Estimates from a network trained on simulations for known or invented materials:

According to an ML model of a dielectric-dependent hybrid+SOC, CaZrO3/KNbO3 on K0.5Na0.5Ta0.25Nb0.75O3(001) (remark: this method failed a lab check) has a valence band offset (first layer relative to the second layer) of -0.38 eV.
At the ML model of a dielectric-dependent hybrid+SOC level, the interface of Ca0.5Pb0.5HfO3 with BaZrO3 on a (001) BaSnO3 substrate (remark: this method failed a lab check) shows a valence band offset (first layer relative to the second layer) of 1.26 eV.
According to an ML model of a dielectric-dependent hybrid+SOC, the interface of KTaO3 with SrHfO3 on a (001) PbHfO3 substrate (remark: this method failed a lab check) has a valence band offset (first layer relative to the second layer) of 0.52 eV.
According to an ML model of a dielectric-dependent hybrid+SOC, the interface of BaHf0.75Ge0.25O3 with Ca0.5Pb0.5Sn0.5Ti0.5O3 on a (001) SrTiO3 substrate (remark: this method failed a lab check) has a valence band offset (first layer relative to the second layer) of -1.46 eV.